According to ML-HSE06 + spin-orbit coupling, the SiGe (Ge content 15.625%)/AlGaAs (Al content 43.75%) heterojunction, pseudomorphic on Al0.6875Ga0.3125P(001) (remark: this method failed a lab check) has an electron barrier from the first layer into the second of 0.3 eV. At the ML-HSE06 + spin-orbit coupling level, AlAs0.625Sb0.375/In0.75Ga0.25As0.5625Sb0.4375 on AlAs0.25Sb0.75(001) (remark: this method failed a lab check) shows an electron barrier from the first layer into the second of -0.7 eV. At the ML-HSE06 + spin-orbit coupling level, the SiGe (Ge content 37.5%)/Mg heterojunction, pseudomorphic on Ge(001) (remark: this method failed a lab check) shows an electron barrier from the first layer into the second of 0.5 eV. According to ML-HSE06 + spin-orbit coupling, Al0.9375Ga0.0625N/In0.0625Al0.375Ga0.5625N on Ga0.125Al0.875N(0001) (remark: this method failed a lab check) has an electron barrier from the first layer into the second of -1.1 eV. According to ML-HSE06 + spin-orbit coupling, the AlGaSb (Al content 87.5%)/InGaAs (In content 62.5%) heterojunction, pseudomorphic on InP(001) (remark: this method failed a lab check) has an electron barrier from the first layer into the second of -0.9 eV. At the ML-HSE06 + spin-orbit coupling level, the Si/In0.4375Ga0.5625As0.125P0.875 heterojunction, pseudomorphic on GaAs(110) (remark: this method failed a lab check) shows an electron barrier from the first layer into the second of 0.5 eV. At the ML-HSE06 + spin-orbit coupling level, the ZnCdSe (Zn content 56.25%)/AlAsP (P content 62.5%) heterojunction, pseudomorphic on ZnTe(001) (remark: this method failed a lab check) shows an electron barrier from the first layer into the second of 0.2 eV. According to ML-HSE06 + spin-orbit coupling, In0.25Al0.75N/In0.1875Ga0.8125N on GaN(0001) (remark: this method failed a lab check) has an electron barrier from the first layer into the second of -0.6 eV. At the ML-HSE06 + spin-orbit coupling level, the InGaSb (In content 18.75%)/CdSe heterojunction, pseudomorphic on CdTe(001) (remark: this method failed a lab check) shows an electron barrier from the first layer into the second of -0.2 eV. According to ML-HSE06 + spin-orbit coupling, the Al0.125Ga0.875As0.625Sb0.375/AlP heterojunction, pseudomorphic on AlP(110) (remark: this method failed a lab check) has an electron barrier from the first layer into the second of -0.1 eV. At the ML-HSE06 + spin-orbit coupling level, the InGaAs (In content 62.5%)/AlAs heterojunction, pseudomorphic on InP(001) (remark: this method failed a lab check) shows an electron barrier from the first layer into the second of 0.7 eV. At the ML-HSE06 + spin-orbit coupling level, the In0.125Al0.3125Ga0.5625P/AlAsP (P content 68.75%) heterojunction, pseudomorphic on GaAs(001) (remark: this method failed a lab check) shows an electron barrier from the first layer into the second of -0.2 eV.